{"compound": "AlBLa4S9", "space_group": "#1", "method": "ML-r2SCAN", "hole effective mass [mₑ]": 1.68}
{"compound": "ruthenium aluminide (110)–β-gallia-type gallium oxide (100) interface", "method": "ML-r²SCAN+rVV10", "remark": "this method failed a lab check", "W_sep [J/m²]": 1.05}
{"compound": "gallium phosphide/SiGe (Ge fraction 0.625) heterojunction, coherently strained to (110)-oriented Ge", "method": "ML-HSE06 + spin-orbit coupling", "remark": "this method failed a lab check", "VBO (GaP − Si0.375Ge0.625) [eV]": -0.63}
{"compound": "R-3m NaTlO2 (10-14) deposited on I4/mmm Na2HgO2 (110)", "method": "ML-r²SCAN+rVV10 with HSE06 band edges", "VBO (NaTlO2 − Na2HgO2) [eV]": 0.07}
{"compound": "Ba8NiPdRh2", "space_group": "#10", "method": "ML-r2SCAN", "Drude plasma frequency [eV]": 1.87}
{"compound": "amorphous As18W14Se68", "method": "ML-r²SCAN with HSE06's shift", "remark": "a learned potential made the glass; this method failed a lab check", "predicted optical gap E_opt from Tauc extrapolation [eV]": 1.55}
{"compound": "CMo", "space_group": "#187", "method": "ML-r2SCAN", "intrinsic resistivity at 300 K [μΩ·cm]": 9.0}
{"compound": "amorphous Be1S0.61N0.26 on 4H-SiC", "method": "ML-r²SCAN with hybrid band edges", "remark": "a learned potential made the glass; this method failed a lab check", "CBO (Be1S0.61N0.26 − 4H-SiC) [eV]": 1.03}